Estimates, from a fitted model

For each compound: ML-estimated bandgap [eV]; ML-estimated volume per atom [Å³]
Hg3Zn3Tl2S7 2.01 24
AuCl4Cs 2.43 31
Cu3NbS3.37Se0.63 (P-43m) 2.45 20
GaInMgTe4 1.70 33
Tm2KAsS7 2.41 24
Li0.2K0.8NbO3 3.35 13.3
Te0.58Ca0.42Se 0.96 28
Mn0.92Fe0.08ZnC2N4 3.44 12.7
Pb0.7Sn0.3Te 0.12 33
Cs6SbSnS8 2.61 36
Zn3NdI3Br6 3.79 34
Ni4O3 2.09 9.8
Ce0.65Nd0.35O1.925 3.19 13.8
P7S3 2.24 23
Ba3DySe4Cl 2.78 31
Li0.12Cu1.88SiHgS4 1.84 19.3
Sr0.08Eu0.92Cu2GeS4 2.27 20
CsNbGe3O9 4.15 15.9
In8S2.48Te12.52 1.08 32
In7.52Bi18.48S38 1.28 24
RbSi2F7 8.96 15.7
ZnCaO2 4.38 12.4
Al4Te3 1.51 27
BaCr2Te4 0.42 29